The following values are all machine-learning estimates of the named functional's results, rather than calculations or measurements. Some random noise has been added.

Using ML-HSE06, we find that the incremental binding energy (separate cluster and interstitial minus the combined complex, all neutral) for an interstitial Sc atom trapped by the vacancy-centred Sb3V cluster in diamond cubic Si (Fd$\bar{3}$m) is 1.95 eV.
This section concerns the Fe_{Ge}–Mg_{Ge} center in Ge, whose binding energy (positive if they attract) (between neutral defects) in ML-HSE06 is 0.85 eV.
In the ML-HSE06 description of a vacant site bordered by three Mg and one Be in substitutional positions in Ge, the total binding energy (energy released on assembling the neutral cluster from isolated neutral defects) is about 3.5 eV.
The value we adopt for the ML-HSE06 pair binding energy for neutral defects (positive = bound) of a nearest-neighbor Fe_i–Ga_Ge pair in zinc-blende Si0.5Ge0.5 (long-range-ordered alloy) is 1.65 eV.
This section concerns the carbon-aluminum pair (C(i)–Al(Ge)) in zinc-blende Si0.5Ge0.5 (ordered alloy phase), whose pair binding energy (positive = bound) for neutral pair from neutral constituents in ML-HSE06 is 1.7 eV.
For one O atom in an interstitial position bound to a monovacancy with three B substituted in its first shell in Si-I, the ML-HSE06 interstitial detachment energy (cost of moving the added interstitial far from the cluster, all species neutral) is about 2.2 eV.
Question: For the H-N pair (H_Si–N_Ge) in zincblende SiGe (modeled as an ordered alloy), what is the complex binding energy (neutral pair from neutral constituents, energy cost of separating the pair) in ML-HSE06? Answer: about 2.16 eV.
The predicted binding energy (positive if they attract) (between neutral defects) for the Co$_{\mathrm{i}}$-N$_{\mathrm{i}}$ complex in zincblende Si$_{0.5}$Ge$_{0.5}$ (F$\bar{4}$3m, ordered alloy), using ML-HSE06, is 2.1 eV.
[ML-HSE06] The interstitial detachment energy (cost of moving the added interstitial far from the cluster, all species neutral) for Zr at an interstitial site trapped by the vacancy-dopant cluster Se4V in diamond cubic Si is about 1.1 eV.
ML-HSE06 binding energy (positive if they attract) (between neutral defects) for a nearest-neighbor F_Si–Znᵢ pair in zinc-blende Si₀.₅Ge₀.₅ (ordered alloy structure): 3.4 eV.
Our ML-HSE06 estimate of the binding energy (positive if they attract) (between neutral defects) for Ba on Ge's site next to Co on Ge's site in diamond-cubic Ge (Fd-3m) is 1.6 eV.
